A fitted model's guesses for real and hypothetical materials:

When the (312) surface of Sn4Co4C (I4/mmm) is calculated with ML-r2SCAN, the electron work function is 4.45 eV.
We ran ML-r2SCAN+rVV10 on amorphous Al76Hf20Zr4 oxynitride with 23% N (remark: a learned potential made the glass) and found that its material density is 4.91 g/cm³.
We ran ML-r2SCAN+rVV10 on sodium chloride (100) [Fm-3m] with a sodium bromide (100) [Fm-3m] overlayer (remark: this method failed a lab check) and found that its work of separation per unit area is 0.33 J/m2.
When ScPd on AlGaN2(0001) is calculated with ML-r2SCAN, the interfacial energy per unit area (γ_int) is 0.24 J/m2.